Machine-learning estimates for real and hypothetical materials (not simulated directly).

| Compound | Space group | System | Theory | Valence band maximum below the vacuum level [eV] |
|---|---|---|---|---|
| Te8Mo3W9S48 | I-43m | (211) surface, from the bulk band edges | ML-r²SCAN+rVV10 | 5.59 |
| BaSiO3 | Iba2 | (010) surface, from the bulk band edges | ML-HSE06 | 6.72 |
| Mg4W3TeO16 | P2 | (10-1) surface, from the bulk band edges | ML-r2SCAN | 8.30 |
| KNbO2F2 | P2_1/c | (011) surface, from the bulk band edges | ML-r2SCAN | 6.77 |
| strontium hexafluorogermanate | Fm-3m | (110) surface, from the bulk band edges | ML-HSE06 | 11.20 |
| RbCrP2Se3S4 | C2 | (111) surface, from the bulk band edges | ML-HSE06 | 6.10 |
| ordered Mg0.8Zn0.2S | R3m | (11-20) surface, from the bulk band edges | ML-HSE06 | 6.88 |
| Sr2CrNbO6 | P21/c | (110) surface, from the bulk band edges | ML-HSE06 | 5.48 |
| KInSi2O6 | C2/c | (20-1) surface, from the bulk band edges | ML-HSE06 | 7.79 |
| Be4ZrN4 | P2/c | (010) surface, from the bulk band edges | ML-r2SCAN | 4.88 |
| W2As3TeSe3 | P312 | (0001) surface, from the bulk band edges | ML-HSE06 | 5.04 |
| selenium(IV) oxide | P4_2/mnm | (001) surface, from the bulk band edges | ML-HSE06 | 7.13 |
| olivine-type calcium thiosilicate | - | (121) surface, from the bulk band edges | ML-r2SCAN | 6.47 |
| Na2FeCoPt2O8 | Imma | (101) surface, from the bulk band edges | ML-HSE06 | 4.89 |
| SbAs3Se6 | Pnma | (001) surface, from the bulk band edges | ML-r²SCAN+rVV10 | 5.24 |
| Fe3Cu3Sb8Te12S6 | P-1 | (100) surface, from the bulk band edges | ML-HSE06 | 5.20 |